These calculated values have been blurred a little, so none is exact

Task: estimate the approximate hybrid DFT (HSE06) result for the V_B–C_N complex in hexagonal BN (remark: C_N–v_B can rearrange into a lower defect).
Answer: charge-state transition level (-/2-) referenced to the VBM 3.35 eV

Q: What does approximate hybrid DFT (HSE06) give for the Hf_Si–C_O complex in α-quartz SiO2 [P3221] (remark: C_O–Hf_Si(+4) can rearrange into a lower defect; C_O–Hf_Si(+4) has rearranged away from the named sites; C_O–Hf_Si(+4) may not be converged; C_O–Hf_Si(+3) has rearranged away from the named sites; C_O–Hf_Si(+3) may not be converged; the host may rearrange around C_O–Hf_Si(+3); the host may rearrange around C_O–Hf_Si(+4))?
A: The charge-state transition level (4+/3+) referenced to the VBM is 0.4 eV.

Q: What does approximate hybrid DFT (HSE06) give for Ti on Hf's site next to Zr on Hf's site in HfO2 [Pca21]?
A: The charge-state transition level (2+/+) referenced to the VBM is 0.6 eV.

Q: What does approximate hybrid DFT (HSE06) give for the O_i–In_Si complex in Si?
A: The charge-state transition level (0/-) referenced to the VBM is 0.69 eV.

Task: estimate the approximate hybrid DFT (HSE06) result for Mn on Al's site in wurtzite AlN [P63mc].
Answer: charge-state transition level (2+/+) referenced to the VBM 0.81 eV

Task: estimate the approximate hybrid DFT (HSE06) result for B on Si's site next to interstitial O in 4H-SiC [P63mc] (remark: B_Si–O_i(+1) can rearrange into a lower defect; B_Si–O_i can rearrange into a lower defect).
Answer: charge-state transition level (+/0) referenced to the VBM 0.18 eV

Task: estimate the approximate hybrid DFT (HSE06) result for the V_Se–Li_Zn complex in ZnSe.
Answer: charge-state transition level (+/-) referenced to the VBM 1.49 eV

Task: estimate the approximate hybrid DFT (HSE06) result for the F_S defect in 2H-MoS2.
Answer: charge-state transition level (0/-) referenced to the VBM 0.81 eV

Q: What does approximate hybrid DFT (HSE06) give for the V_Ge–V_Ge complex in zinc-blende SiGe (ordered alloy phase) (remark: v_Ge–v_Ge(0) can rearrange into a lower defect; v_Ge–v_Ge(-1) can rearrange into a lower defect)?
A: The charge-state transition level (0/-) referenced to the VBM is 0.7 eV.

Task: estimate the approximate hybrid DFT (HSE06) result for the O_i–H_i complex in α-Al2O3 [R-3c] (remark: the host may rearrange around H_i–O_i(+3)).
Answer: charge-state transition level (3+/2+) referenced to the VBM -0.42 eV

Task: estimate the approximate hybrid DFT (HSE06) result for the V_Ga–Ti_Ga complex in β-Ga2O3.
Answer: charge-state transition level (0/2-) referenced to the VBM 1.43 eV

Task: estimate the approximate hybrid DFT (HSE06) result for the F_N–B_Ga complex in GaN.
Answer: charge-state transition level (2+/0) referenced to the VBM 2.41 eV

Task: estimate the approximate hybrid DFT (HSE06) result for the H_i–F_O complex in ZnO (remark: F_O–H_i(+2) is lower with its parts further apart).
Answer: charge-state transition level (2+/0) referenced to the VBM 2.63 eV

Task: estimate the approximate hybrid DFT (HSE06) result for the La_Hf–F_O complex in HfZrO4 [Pc] (ordered alloy phase).
Answer: charge-state transition level (+/0) referenced to the VBM 1.16 eV

Q: What does approximate hybrid DFT (HSE06) give for the Y_Zr–Sr_Zr complex in monoclinic ZrO2 [P21/c] (remark: the host may rearrange around Sr_Zr–Y_Zr(-1))?
A: The charge-state transition level (-/3-) referenced to the VBM is 1.47 eV.

Q: What does approximate hybrid DFT (HSE06) give for Mg on Cu's site in Cu2O [Pn-3m] (remark: the host may rearrange around Mg_Cu(-1))?
A: The charge-state transition level (0/-) referenced to the VBM is 1.9 eV.

Task: estimate the approximate hybrid DFT (HSE06) result for the O_N–Al_Si complex in β-Si3N4 [P63/m] (remark: the host may rearrange around Al_Si–O_N(-2)).
Answer: charge-state transition level (0/2-) referenced to the VBM 4.55 eV